Estimated by a model fitted to DFT

low quartz (SiO2), single O interstitial adjacent to the Na_Si substitutional defect
functional: surrogate HSE06
binding energy (Fermi level at mid-gap): 2.24 eV

4H-SiC, complex of a Ni_Si substitution and Sb in place of one C atom
functional: ML-HSE06
binding energy (positive if they attract) (between neutral defects): 3.4 eV

baddeleyite-type HfO2, B on the Hf site next to interstitial Mn
functional: ML-HSE06
pair binding energy (B_Hf(-1) + Mn_i(+4) → B_Hf–Mn_i(+3)): 3.2 eV

sapphire (Al2O3), Sc in place of one Al atom paired with interstitial Be
functional: estimated HSE06
binding energy (positive if they attract) (between neutral defects): 0.79 eV

InGaZnO4 [P2/m], Hf atom occupying an In site paired with O at an In site, an ordered alloy
functional: ML-estimated HSE06
pair binding energy for a Fermi level at the conduction band's bottom: 0.84 eV

α-GaN, Cl interstitial beside Mn replacing a Ga atom
functional: estimated HSE06
binding energy (positive if they attract) (Mn_Ga(-1) + Cl_i(0) → Mn_Ga–Cl_i(-1)): 1.02 eV

Hf0.5Zr0.5O2 in hafnia's polar orthorhombic form, with Hf and Zr in alternate (001) planes, Re substituting for Zr paired with W on the Hf site
functional: estimated HSE06
complex binding energy with E_F at mid-gap: 0.02 eV

monoclinic Ga2O3, one Ge atom in place of a host Ga atom and the F interstitial on neighbouring sites
functional: surrogate HSE06
charge-neutral pair binding energy: 3.29 eV

bulk hexagonal BN, nearest-neighbor pair of interstitial H and interstitial Fe
functional: estimated HSE06
binding energy (positive if they attract) (Fe_i(0) + H_i(-1) → Fe_i–H_i(-1)): 0.77 eV

bixbyite In2O3 [Ia-3], extra, interstitial nickel atom beside an Y_In substitution
functional: estimated HSE06
neutral binding energy: 0.1 eV

Si, complex of a Cl interstitial and a vanadium interstitial
functional: ML-HSE
binding energy (positive if they attract) (Cl_i(0) + vanadium_i(0) → Cl_i–vanadium_i(0)): 1.41 eV

monoclinic ZrO2 [P21/c], complex of Ge occupying one Zr site and a single Cl interstitial at nearest-neighbour separation
functional: ML-HSE06
binding energy for Ge_Zr(+1) + Cl_i(+2) → Ge_Zr–Cl_i(+3): 0.5 eV

2H-AlN, nearest-neighbour pair of Ti on the Al sublattice and one Ni atom in an interstitial position
functional: ML-predicted HSE06
binding energy (positive if they attract) (Ti_Al(0) + Ni_i(0) → Ti_Al–Ni_i(0)): 0.56 eV

zinc-blende ZnSe, Al on Zn's site next to interstitial Cu
functional: ML-estimated HSE06
binding energy (positive if they attract) (between neutral defects): 0.91 eV

germanium, O at a Ge site beside substitutional N on the Ge sublattice
functional: ML-estimated HSE06
binding energy (positive if they attract) (Fermi level at the conduction band's bottom): 1.74 eV